Values estimated by a neural network for materials that may not exist (not calculations):

We ran ML-DFT-r2SCAN on rhombohedral ScNbO3 (R3m) and found that its electronic permittivity by r2SCAN is 7.55.
When rhombohedral CsPbCl3 (R-3m) is calculated with ML-r2SCAN+U+rVV10 and HSE06, the electronic permittivity is 3.30.